Estimates, from a fitted model

For each compound: ML-estimated highest phonon frequency [cm^-1]; ML-estimated melting temperature T_m [K]; ML-estimated microhardness [GPa]; ML-estimated bulk modulus [gigapascals]
Co<sub>2.8</sub>Ni<sub>0.2</sub>B is 576 1468 12 239
Im-3m Ta0.9Mo0.1 is 191 2998 2.8 201
GeSb is 214 716 1.0 40.8
Al<sub>3</sub>Mn<sub>5</sub> is 377 1509 6.5 120
AgK<sub>2</sub>Cl<sub>3</sub> is 174 766 0.21 23.4
P3121 FeAsPbO5 is 912 1162 4.0 68
ZnP<sub>2</sub>Se<sub>6</sub> is 450 726 1.5 18.7
MgI is 250 889 0.80 25.5
R32 GdGa3(TmO3)4 is 722 2102 10 160
Hf<sub>0.25</sub>Zr<sub>0.75</sub>SiO<sub>4</sub> is 1021 2179 17 231
InCl<sub>3</sub> is 309 681 0.68 13.4
NSTa is 687 1928 9 114
rhombohedral WNiMg<sub>2</sub>O<sub>6</sub> (R-3m) is 837 1970 10 167
TlKRb<sub>2</sub>F<sub>6</sub> is 471 1130 1.0 31.9
Sr3Cd10F26 is 379 1313 1.8 89
Al<sub>6</sub>MnNaCs<sub>2</sub>N<sub>6</sub> is 809 1705 9 104